Estimates for ideal, clean interfaces

{"compound": "niobium phosphide (001)/chromium dioxide (101) interface", "method": "estimated r2SCAN+rVV10", "work of separation [J m⁻²]": 3.64}
{"compound": "aluminum(100)/ceria(110) interface", "method": "estimated r2SCAN+rVV10", "remark": "this method failed a lab check: work of separation", "work of separation [J m⁻²]": 1.45}
{"compound": "thorium monotelluride (100)/CaAg(010) interface", "method": "estimated r2SCAN+rVV10", "work of separation [J m⁻²]": 1.47}
{"compound": "Imm2 Cu2SnTe3(121) on Fm-3m K2O(110)", "method": "estimated r2SCAN+rVV10", "remark": "this method failed a lab check: work of separation", "work of separation [J m⁻²]": 1.15}
{"compound": "Pt2B(0001)/cobalt disilicide (111) interface", "method": "estimated r2SCAN+rVV10", "work of separation [J m⁻²]": 3.31}
{"compound": "PtCoO2(0001)/PdCoO2(0001) interface", "method": "estimated r2SCAN+rVV10", "work of separation [J m⁻²]": 5.66}
{"compound": "gold(111)/Nb4O5(201) interface", "method": "estimated r2SCAN+rVV10", "work of separation [J m⁻²]": 1.65}
{"compound": "palladium diantimonide (110)/sodium oxide (110) interface", "method": "estimated r2SCAN+rVV10", "remark": "this method failed a lab check: work of separation", "work of separation [J m⁻²]": 0.97}
{"compound": "Zr3AlN(010)/rhombohedral gallium oxide (10-11) interface", "method": "estimated r2SCAN+rVV10", "remark": "this method failed a lab check: work of separation", "work of separation [J m⁻²]": 3.85}
{"compound": "Fm-3m ZrB12(100) on Cmcm YGe(001)", "method": "estimated r2SCAN+rVV10", "work of separation [J m⁻²]": 2.48}
{"compound": "V8N(110)/Cu2CdGeTe4(110) interface", "method": "estimated r2SCAN+rVV10", "remark": "this method failed a lab check: work of separation", "work of separation [J m⁻²]": 2.93}
{"compound": "interface between lead(111) and Al-terminated Nb2AlC(0001) (211 MAX structure)", "method": "estimated r2SCAN+rVV10", "remark": "this method has passed no lab check, and failed one on pairs that react", "work of separation [J m⁻²]": 1.59}
{"compound": "Pnma Sr2Sn(001) on P-3m1 Tm2O2S(0001)", "method": "estimated r2SCAN+rVV10", "work of separation [J m⁻²]": 1.02}
{"compound": "Al(001) on WO2(100) (tugarinovite structure)", "method": "estimated r2SCAN+rVV10", "remark": "this method has passed no lab check, and failed one on pairs that react", "work of separation [J m⁻²]": 2.08}
{"compound": "niobium arsenide (001)/bismuth oxyfluoride (001) interface", "method": "estimated r2SCAN+rVV10", "remark": "this method failed a lab check: work of separation", "work of separation [J m⁻²]": 1.61}
{"compound": "LaNi2(100)/β-W(100) interface", "method": "estimated r2SCAN+rVV10", "work of separation [J m⁻²]": 4.61}
{"compound": "indium(001)/YNi2(110) interface", "method": "estimated r2SCAN+rVV10", "work of separation [J m⁻²]": 2.64}
{"compound": "AgYTe2(100)/potassium tetrachloroplatinate (001) interface", "method": "estimated r2SCAN+rVV10", "work of separation [J m⁻²]": 0.17}
{"compound": "platinum(111)/barium hexafluorogermanate (10-10) interface", "method": "estimated r2SCAN+rVV10", "remark": "this method failed a lab check: work of separation", "work of separation [J m⁻²]": 0.34}
{"compound": "tetragonal zirconia(100)/Sr3SiO(100) interface", "method": "estimated r2SCAN+rVV10", "work of separation [J m⁻²]": 1.07}
{"compound": "P63/mmc Ru(10-11) on Pnma GdScO3(110)", "method": "estimated r2SCAN+rVV10", "remark": "this method failed a lab check: work of separation", "work of separation [J m⁻²]": 1.84}
{"compound": "LiGa(110)/niobium iron antimonide (110) interface", "method": "estimated r2SCAN+rVV10", "remark": "this method failed a lab check: work of separation", "work of separation [J m⁻²]": 2.75}
{"compound": "palladium monosilicide (101)/hexagonal cobalt(0001) interface", "method": "estimated r2SCAN+rVV10", "work of separation [J m⁻²]": 3.47}
{"compound": "Co2FeAl(111)/iridium trifluoride (10-11) interface", "method": "estimated r2SCAN+rVV10", "remark": "this method failed a lab check: work of separation", "work of separation [J m⁻²]": 2.73}
{"compound": "P63/mmc Al5C3N(0001) on P2/c ZnWO4(110)", "method": "estimated r2SCAN+rVV10", "work of separation [J m⁻²]": 1.46}
{"compound": "interface between aluminum(111) and tin dioxide (100) (rutile structure)", "method": "estimated r2SCAN+rVV10", "remark": "this method failed a lab check: a work of adhesion's change between two substrates", "work of separation [J m⁻²]": 3.29}
{"compound": "lithium telluride (110)/ScNiBi(110) interface", "method": "estimated r2SCAN+rVV10", "work of separation [J m⁻²]": 1.28}
{"compound": "P42/mnm Bi2MgO6(100) on P42/mnm ZnF2(100)", "method": "estimated r2SCAN+rVV10", "work of separation [J m⁻²]": 1.98}
{"compound": "gallium antimonide (100)/zinc indium telluride (100) interface", "method": "estimated r2SCAN+rVV10", "work of separation [J m⁻²]": 1.18}
{"compound": "P213 OsSi(100) on I-42d SiO2(001)", "method": "estimated r2SCAN+rVV10", "work of separation [J m⁻²]": 2.56}
{"compound": "aluminum(111)/chromia(01-12) interface", "method": "estimated r2SCAN+rVV10", "remark": "this method failed a lab check: work of separation", "work of separation [J m⁻²]": 1.97}
{"compound": "Ta2AlC(0001)/zirconium diboride (0001) interface", "method": "estimated r2SCAN+rVV10", "work of separation [J m⁻²]": 7.99}